Crystal & Space group & System & Functional & Remark & Result \\
\hline
c-BN & - & Mg incorporated on the B sublattice (MgB) & ML-DFT-r2SCAN & further charges may be stable & acceptor ionization energy (-/0) 0.89 eV \\
InMo$_{3}$Re$_{3}$Te$_{6}$Se$_{2}$ & R3, rhombohedral & interstitial H atom ($\mathrm{H_{i}}$) & an ML model of the study of a defect (r2SCAN+rVV10, against HSE06's band edges) & further charges may be stable & mid-gap defect formation energy in the most favourable chemical-potential limit 1.34 eV \\
a-(Ta$_{2}$O$_{5}$)$_{0.577}$(Y$_{2}$O$_{3}$)$_{0.225}$(SiO$_{2}$)$_{0.198}$ & - & - & ML-DFT-r2SCAN & a learned potential made the glass & form. energy -3.11 eV atom⁻¹ \\
a-(SiO$_{2}$)$_{0.88}$(SrO)$_{0.12}$ & - & - & ML-DFT-r2SCAN & a learned potential made the glass & form. energy -2.96 eV atom⁻¹ \\
Sr$_{2}$In$_{2}$CoSn$_{2}$Pd & Cm, monoclinic & (11$\bar{1}$)-oriented surface & ML-RPBE & - & energy of oxygen adsorption with the revised Perdew–Burke–Ernzerhof (RPBE) functional -0.65 eV \\
Rb$_{3}$SbSe$_{4}$ & P1, triclinic & (102)-oriented surface & ML-DFT-r2SCAN & - & valence band maximum below the vacuum level 4.55 eV \\
GaGe$_{2}$Al$_{8}$ & P2$_{1}$2$_{1}$2$_{1}$, orthorhombic & - & ML-DFT-r2SCAN & - & ΔE$_{f}$ 0.09 eV atom⁻¹ \\
Pd$_{6}$ScAl & Fm$\bar{3}$m, cubic & (110)-oriented surface & ML-DFT-r2SCAN & - & surface energy γ 1.69 J/m^2 \\
Si$_{0.625}$Ge$_{0.375}$–Si$_{0.84375}$Ge$_{0.15625}$ heterointerface on a (001) Si$_{0.15625}$Ge$_{0.84375}$ substrate & - & - & ML-HSE06 + SOC & this method failed a lab check & band offset VBM(Si$_{0.625}$Ge$_{0.375}$) − VBM(Si$_{0.84375}$Ge$_{0.15625}$) 0.10 eV \\
LaInSe$_{3}$S$_{7}$ & Pmm2, orthorhombic & (021)-oriented surface, from the bulk band edges & ML-DFT-HSE06 & - & valence band maximum below the vacuum level 6.09 eV \\
Fe5GaPt4 & P63/mmc & (11-20) surface & ML-RPBE & - & energy of nitrogen adsorption with the revised Perdew–Burke–Ernzerhof (RPBE) functional -0.01 eV \\
amorphous Nb$_{0.5}$Zr$_{0.5}$O$_{1.37}$N$_{0.59}$/monolayer WS$_{2}$ & - & - & ML-r2SCAN with hybrid band edges & a learned potential made the glass; this method failed a lab check & band offset CBM(Nb$_{0.5}$Zr$_{0.5}$O$_{1.37}$N$_{0.59}$) − CBM(WS$_{2}$) 0.11 eV \\
amorphous Ba$_{0.9}$Mg$_{0.1}$O/Ga$_{2}$AsP & - & - & ML-r2SCAN with hybrid band edges & a learned potential made the glass; this method failed a lab check & band offset CBM(Ba$_{0.9}$Mg$_{0.1}$O$_{1}$) − CBM(Ga$_{2}$AsP) 0.73 eV \\
BaPd2O2(SeO4) & P-1 & - & ML-DFT-r2SCAN & - & estimated band-gap energy 1.05 eV \\
NbGe$_{2}$/diamond (001) & - & - & ML-r2SCAN with HSE06 band edges & this method failed a lab check & n-SBH 4.18 eV \\
Fm$\bar{3}$m Li$_{2}$Te (111) deposited on Fm$\bar{3}$m CaF$_{2}$ (110), fit 2 & - & - & ML-r2SCAN+rVV10 & this method failed a lab check & ideal work of separation 0.68 J/m^2 \\